Estimated by a model fitted to DFT

SrS(100) covered by BaSe3(100) / estimated r2SCAN+rVV10 / work of separation 0.39 J/m²
Au(111)/N-terminated antiperovskite-structured Ti3AlN(111) / estimated r2SCAN+rVV10 (remark: this method has passed no lab check, and failed one on pairs that react) / work of separation 2.23 J/m²
R-3m Bi4Se3(0001) on P63/mmc BN(0001) / estimated r2SCAN+rVV10 (remark: this method failed a lab check: work of separation) / work of separation 0.32 J/m²
NaF(100) covered by TiAl(001) / estimated r2SCAN+rVV10 (remark: this method failed a lab check: work of separation) / work of separation 0.39 J/m²
ZrGeO4(112) covered by Pd2Si(10-10) / estimated r2SCAN+rVV10 (remark: this method failed a lab check: work of separation) / work of separation 2.06 J/m²
Cmcm TiSi2(010) on P21/m ZrS3(001) / estimated r2SCAN+rVV10 (remark: this method failed a lab check: work of separation) / work of separation 2.16 J/m²
YAlO3(001) covered by Ho2O3(110) / estimated r2SCAN+rVV10 / work of separation 2.01 J/m²
Ir2P(111) covered by SiTe2(10-10) / estimated r2SCAN+rVV10 / work of separation 2.38 J/m²
Ta2N(0001) covered by Bi(0001) / estimated r2SCAN+rVV10 / work of separation 1.61 J/m²
La2O2Se(01-11) covered by Ba3P14(010) / estimated r2SCAN+rVV10 / work of separation 0.47 J/m²
Fm-3m KCl(110) on R-3m RbSmO2(10-14) / estimated r2SCAN+rVV10 / work of separation 0.38 J/m²
hexagonal ZnS(10-10) [4H polytype] covered by Ag3PS4(010) / estimated r2SCAN+rVV10 / work of separation 0.51 J/m²
Pnma Ir3Si4(100) on P63/mmc Re(10-10) / estimated r2SCAN+rVV10 / work of separation 4.25 J/m²
Pt(111) covered by Nb3Sn(110) / estimated r2SCAN+rVV10 / work of separation 6.06 J/m²
CuInSe2(103) covered by LaYO3(110) / estimated r2SCAN+rVV10 / work of separation 1.06 J/m²
SrRuO3(100) covered by Ta3AlC2(0001) / estimated r2SCAN+rVV10 / work of separation 3.46 J/m²